Estimates for ideal, clean interfaces

Formula, Functional, Remark, Work of separation [J/m²]
film of I4/mmm In(101) on P42/mnm V8N(100), ML-r2SCAN+rVV10, -, 3.01
film of Im-3m Nb(100) on P63/mmc Mg(0001), ML-r2SCAN+rVV10, -, 2.3
film of Cmcm LaRh(111) on P63/mmc Hf(10-10), ML-r2SCAN+rVV10, -, 3.18
film of Pnma Ni2Si(100) on Pbcn MgTe2O5(010), ML-r2SCAN+rVV10, this method failed a lab check: work of separation, 1.18
film of I4/mmm In(110) on Fd-3m Fe3O4(110), ML-r2SCAN+rVV10, -, 0.97
film of P63/m Nb3Se4(11-20) on I4/m Nb5Se4(110), ML-r2SCAN+rVV10, -, 0.59
P63/mmc Ru(10-10) on P6/mmm ScB2(10-11), ML-r2SCAN+rVV10, -, 4.43
Pm-3m ThRh3(110) on P63/mmc PtSn(10-11), ML-r2SCAN+rVV10, -, 3.49
Nb(110) on TiSi-ended Ti5Si3(0001) (Mn5Si3 type), ML-r2SCAN+rVV10, "this method has passed no lab check, and failed one on pairs that react", 3.99
RuAl(110) on OsO2(110) (rutile type), ML-r2SCAN+rVV10, "this method has passed no lab check, and failed one on pairs that react", 2.78
film of Pnma SrNbO3(010) on C2/m CuAl(001), ML-r2SCAN+rVV10, -, 2.25
film of Fm-3m KBr(100) on F-43m CdTe(100), ML-r2SCAN+rVV10, -, 0.31